Estimates from a network trained on simulations for materials that may not exist:

According to ML-G0W0 with spin-orbit coupling, KAg2SbTe4 (I-42m) has an estimated energy gap of 0.49 eV.
According to ML-r²SCAN with HSE06 band edges, the GaN(0001)–NiAs$_2$ interface (remark: this method failed a lab check) has a φ$_{Bn}$ of 0.84 eV.